Surrogate-model predictions

Task: estimate the ML-predicted HSE06 result for substitutional Li on the Al site immediately neighbouring Be occupying one Al site in zinc-blende AlAs.
Answer: complex binding energy for total charge 0 0.21 eV

Q: What does ML-HSE06 give for a nearest-neighbor pair of rhenium replacing a molybdenum atom and bromine at a sulfur site in 2H-MoS2 (P63/mmc)?
A: The complex binding energy for total charge +2 is -0.63 eV.

Task: estimate the estimated HSE06 result for migration of interstitial rhenium in SiC (P63mc) (4H, charge +2).
Answer: energy barrier for diffusion (excluding formation) 2.95 eV

Task: estimate the surrogate HSE06 result for Ge interstitial carrying total charge +2 in ZrSiO4 (I41/amd) (zircon-type).
Answer: migration barrier 0.64 eV

Task: estimate the ML-predicted HSE06 result for As replacing a Cu atom next to Cl on the O site in Cu2O (Pn-3m) (remark: shallow levels aren't counted).
Answer: thermodynamic 0/-1 level above the valence band 1.54 eV

Task: estimate the ML-predicted HSE06 result for the first-neighbour pair formed by Ta occupying one Si site and Sn at a site normally held by Ge in zinc-blende SiGe (an ordered alloy).
Answer: neutral complex dissociation energy 0.2 eV

Task: estimate the surrogate HSE06 result for the nearest-neighbour configuration of interstitial Na and an extra Cu atom between lattice sites in silicon.
Answer: binding energy (positive if they attract) (Cu_i(+1) + Na_i(+1) → Cu_i–Na_i(+2)) -0.23 eV

Task: estimate the ML-predicted HSE06 result for the interstitial Pd atom in the +1 charge state in BN (hexagonal).
Answer: long-range migration barrier 0.3 eV

Task: estimate the ML-estimated HSE06 result for Mg on Hf's site next to interstitial Mn in HfZrO4 (Pc) (an ordered alloy).
Answer: neutral binding energy 5.9 eV

Task: estimate the ML-estimated HSE06 result for interstitial Co with a single Y atom replacing Mg as its nearest neighbour in rock-salt MgO.
Answer: binding energy associated with Y_Mg(+1) + Co_i(+3) → Y_Mg–Co_i(+4) -1.47 eV

Task: estimate the estimated HSE06 result for an extra, interstitial lithium atom paired with a Ni_i interstitial in rutile SnO2.
Answer: binding energy of the complex formed via Li_i(+1) + Ni_i(+2) → Li_i–Ni_i(+3) -0.6 eV

Task: estimate the ML-HSE06 result for one Re atom in place of a host Zn atom paired with a single H interstitial at nearest-neighbour distance in wurtzite ZnO (P63mc) (remark: shallow levels aren't counted).
Answer: transition level for +2/+1 relative to the VBM 2.42 eV